| formula | space group | theory | result |
|---|---|---|---|
| yttrium titanium copper oxide Y2Ti2Cu2O | I4/mmm, No. 139 | ML-r2SCAN, quasi-harmonic to first order | r2SCAN-calculated average linear thermal expansivity at T = 300 K 10.1 10⁻⁶/K |
| ZrScN2 | P4/mmm | ML-r²SCAN | orientation-averaged linear expansion coefficient α(300 K) 6.7 10⁻⁶/K |
| HfMn6Ge6 | P6/mmm | ML-r²SCAN | orientation-averaged linear expansion coefficient α(300 K) 12.1 10⁻⁶/K |
| scandium digermanide (ScGe2) | Cmcm, No. 63 | ML-r²SCAN | orientation-averaged linear expansion coefficient α(300 K) 13.8 10⁻⁶/K |
| SrMg2O3 | Cmcm | ML-r²SCAN | orientation-averaged linear expansion coefficient α(300 K) 11.4 10⁻⁶/K |
| Nb3Au2 | I4/mmm | ML-r²SCAN | orientation-averaged linear expansion coefficient α(300 K) 8.8 10⁻⁶/K |
| SnGe7O8 | Pbca, No. 61 | ML-r2SCAN+rVV10 | orientation-averaged linear expansion coefficient α(300 K) 11.4 10⁻⁶/K |
| InNbS4 | C2/c | ML-r2SCAN, quasi-harmonic to first order | r2SCAN-calculated average linear thermal expansivity at T = 300 K 18.8 10⁻⁶/K |
| strontium hafnium oxide Sr6HfO8 | Fm-3m, No. 225 | ML-r²SCAN | orientation-averaged linear expansion coefficient α(300 K) 10.7 10⁻⁶/K |
| La2Ru2Cu | Immm | ML-r2SCAN, quasi-harmonic to first order | r2SCAN-calculated average linear thermal expansivity at T = 300 K 10.6 10⁻⁶/K |
| GaSiP | Imm2, No. 44 | ML-r2SCAN+rVV10, quasi-harmonic to first order | r2SCAN-calculated average linear thermal expansivity at T = 300 K 4.3 10⁻⁶/K |
| Li-La-Au compound Li16LaAu4 | P-1, No. 2 | ML-r²SCAN | orientation-averaged linear expansion coefficient α(300 K) 26.6 10⁻⁶/K |
| Cu2ZnSiO4 | I-42m, No. 121 | ML-r2SCAN+rVV10, quasi-harmonic to first order | r2SCAN-calculated average linear thermal expansivity at T = 300 K 6.7 10⁻⁶/K |
| zirconium germanide ZrGe3 | I4/mmm, No. 139 | ML-r2SCAN, quasi-harmonic to first order | r2SCAN-calculated average linear thermal expansivity at T = 300 K 14.0 10⁻⁶/K |
| barium bismuth oxide BaBi2O6 | P-31m, No. 162 | ML-r2SCAN, quasi-harmonic to first order | r2SCAN-calculated average linear thermal expansivity at T = 300 K 6.5 10⁻⁶/K |
| barium calcium oxide BaCaO2 | R-3m, No. 166 | ML-r2SCAN, quasi-harmonic to first order | r2SCAN-calculated average linear thermal expansivity at T = 300 K 15.1 10⁻⁶/K |
| Nb3Se | Pm-3n | ML-r²SCAN | orientation-averaged linear expansion coefficient α(300 K) 8.1 10⁻⁶/K |
| AlGa6CuNi7Pt | P3m1 | ML-r²SCAN | orientation-averaged linear expansion coefficient α(300 K) 13.4 10⁻⁶/K |
| calcium magnesium disilicate (CaMgSi2O6) | C2/c, No. 15 | ML-r2SCAN+U | orientation-averaged linear expansion coefficient α(300 K) 9.1 10⁻⁶/K |
| LiGe3P3 | Pmc2_1, No. 26 | ML-r2SCAN+rVV10 | orientation-averaged linear expansion coefficient α(300 K) 12.5 10⁻⁶/K |
| molybdenum monocarbide (MoC) | P-6m2, No. 187 | ML-r²SCAN | orientation-averaged linear expansion coefficient α(300 K) 4.0 10⁻⁶/K |
| Ba2Sr4V2Ga2XeO18 | P2_1/c, No. 14 | ML-r²SCAN | orientation-averaged linear expansion coefficient α(300 K) 13.1 10⁻⁶/K |
| arsenic (As) | P6_3/mmc, No. 194 | ML-r²SCAN | orientation-averaged linear expansion coefficient α(300 K) 11.3 10⁻⁶/K |
| W-Ca compound WCa3 | P6_3/mmc, No. 194 | ML-r²SCAN | orientation-averaged linear expansion coefficient α(300 K) 15.7 10⁻⁶/K |